# Predictions of a model fitted to DFT for materials that may not exist

Crystal, Space group, Functional, Result
UCoGe, No. 129, ML-DFT-r2SCAN, interband contribution to ε_2 at 2 eV 22.3
CaCr4Se7, No. 31, ML-r2SCAN+SOC, hole-band spin splitting 0.82 meV
CaZnGe2Sb4, No. 121, ML-DFT-r2SCAN, Θ_D 146 K
Ba2RhPdAu4, Amm2, ML-DFT-r2SCAN, Fermi-level density of states 0.380 per eV per atom
Ca2CuAl, C2/m, ML-DFT-r2SCAN, cohesive energy 3.08 eV atom⁻¹
Mg3Ti8Nb2Fe4Cu4, No. 166, ML-DFT-r2SCAN, density of states at the Fermi level 0.671 per eV per atom
Ba2RhZn3Ge4, No. 115, ML-DFT-r2SCAN, interband contribution to ε_2 at 0.75 eV 43.9
K3Na3CaCl8, No. 166, ML-r2SCAN+rVV10 shifted to the HSE06 gap, static refractive index n(0) 1.561
Nb4MoSb4, I4/m, ML-DFT-r2SCAN, density ρ 8.23 g cm⁻³
trigonal SiO2(10-10) covered by TaMoN(001), -, ML-r2SCAN+rVV10, minimum distance across the interface d_min 1.88 angstrom
Hf3NiIrFeAl3, P-6, ML-DFT-r2SCAN, Poisson ratio (ν) 0.294
SrIn3Ga2, No. 2, ML-r2SCAN+rVV10, "ħω_p,min 3.09 eV"
Ti4Mn9In2Rh9, P-42m, ML-DFT-r2SCAN, position of the reflectivity dip 484 nm
In4RhAu3, No. 123, ML-DFT-r2SCAN, formation energy E_f calculated with spin–orbit coupling (SOC) -0.25 eV atom⁻¹
RbNaAgSb, No. 11, ML-r2SCAN+rVV10 shifted to the HSE06 gap, static refractive index n(0) 2.83
PrSmAl, I4/mmm, ML-DFT-r2SCAN, Young modulus 66 GPa